Predictions of a model fitted to DFT (not simulated directly).

Nb6AgBi (P3) by ML-r2SCAN => R at the reflectance dip 53.4 %
Ga<sub>17</sub>Os<sub>6</sub>Lu<sub>6</sub> (Fm-3m) by ML-r2SCAN => R at the reflectance dip 41.7 %
Zr2TiIn (C2/m) by ML-r2SCAN => R at the reflectance dip 50.3 %
AcYTe (P4/nmm) by ML-r²SCAN+rVV10 => R at the reflectance dip 29.1 %
Y3Ta9Fe10Si2N12 (Pm) by ML-r2SCAN => R at the reflectance dip 44.8 %
Al<sub>6</sub>La (P4/nbm) by ML-r2SCAN => R at the reflectance dip 61.9 %
DyMn2Ga2 (I4/mmm) by ML-r2SCAN => R at the reflectance dip 40.9 %
Os4Au13 (C2/m) by ML-r2SCAN => R at the reflectance dip 56.0 %
Cr<sub>3</sub>ScAs<sub>3</sub> (R3m) by ML-r²SCAN+rVV10 => R at the reflectance dip 37.9 %
TmH<sub>2</sub> (thulium dihydride) (Fm-3m) by ML-r2SCAN => R at the reflectance dip 1.4 %
Ir<sub>7</sub>Ga<sub>2</sub>In<sub>3</sub>Al<sub>2</sub> (R3m) by ML-r2SCAN => R at the reflectance dip 45.3 %
HgK (P6<sub>3</sub>/mmc) by ML-r2SCAN => R at the reflectance dip 18.6 %
Ca2Zn3Ge4Al (P-4m2) by ML-r2SCAN => R at the reflectance dip 48.3 %
GaPtSrY (R3m) by ML-r²SCAN+rVV10 => R at the reflectance dip 31.5 %
Mg<sub>3</sub>ScLa<sub>2</sub> (P6<sub>3</sub>/mmc) by ML-r2SCAN => R at the reflectance dip 61.0 %
P<sub>3</sub>AuZn<sub>2</sub> (C2/c) by ML-r2SCAN => R at the reflectance dip 34.7 %
AsPt<sub>5</sub>SeS<sub>4</sub> (Imm2) by ML-r²SCAN+rVV10 => R at the reflectance dip 40.4 %
Au<sub>3</sub>Ag<sub>5</sub>CuZr<sub>4</sub>Y<sub>6</sub> (P4mm) by ML-r2SCAN => R at the reflectance dip 49.0 %
Zr<sub>6</sub>TmAs<sub>2</sub>P<sub>3</sub> (P-6m2) by ML-r2SCAN => R at the reflectance dip 38.6 %
Co<sub>3</sub>LaSr (Cmcm) by ML-r2SCAN => R at the reflectance dip 49.6 %
GaScSrGe (P2/m) by ML-r2SCAN => R at the reflectance dip 39.6 %
Ba<sub>5</sub>Co<sub>2</sub>P<sub>5</sub>Ru<sub>5</sub>Rh<sub>3</sub> (Pnma) by ML-r²SCAN+rVV10 => R at the reflectance dip 41.9 %
Sn<sub>9</sub>In<sub>2</sub>Ba<sub>3</sub> (Immm) by ML-r2SCAN => R at the reflectance dip 61.2 %
NiRh<sub>4</sub>Ba<sub>2</sub>Ge<sub>3</sub> (P-4m2) by ML-r2SCAN => R at the reflectance dip 46.6 %
NpPt2Ge2 (P4/nmm) by ML-r2SCAN => R at the reflectance dip 38.5 %
V<sub>4</sub>GeC<sub>2</sub>P (P-6m2) by ML-r2SCAN => R at the reflectance dip 41.8 %
Sc5Zn2Bi (I4/mcm) by ML-r2SCAN => R at the reflectance dip 35.5 %
CoMoFe<sub>2</sub> (P4/mmm) by ML-r2SCAN => R at the reflectance dip 57.4 %
Ga<sub>5</sub>Sc<sub>6</sub>Ag (C2/m) by ML-r2SCAN => R at the reflectance dip 48.1 %
Sr2Al7ZnCr2Pt22 (P-4m2) by ML-r2SCAN => R at the reflectance dip 55.2 %
SnGaSe<sub>3</sub> (Cmc2<sub>1</sub>) by ML-r²SCAN+rVV10 => R at the reflectance dip 27.8 %
ScPd2AgMg2 (P2/m) by ML-r2SCAN => R at the reflectance dip 43.2 %